Machine-learning estimates for possibly hypothetical materials.

When a BaSi/AlN(0001) Schottky contact is calculated with ML-r2SCAN with HSE06 band edges (remark: this method failed a lab check), the n-type barrier height is 1.80 eV.

We ran ML-r2SCAN+U on Cs4ZnNi3F12 (R-3m) (at 300 K) and found that its isotopically pure lattice thermal conductivity is 1.84 W/m·K.

We ran ML-HSE06 + spin-orbit coupling on the junction between Hg0.125Zn0.6875Cd0.1875S0.3125Se0.6875 and Al0.4375Ga0.5625P0.1875Sb0.8125 grown on InP(001) (remark: this method failed a lab check) and found that its conduction band discontinuity ΔE_c (positive if higher in the second layer) is 0.76 eV.

We ran ML-r2SCAN with HSE06 band edges on F on O's site in Sr3(AsO4)2 (R-3m) (in the growth that favours it most) (remark: further charges may be stable) and found that its formation energy (E_F = E_g/2) is 1.16 eV.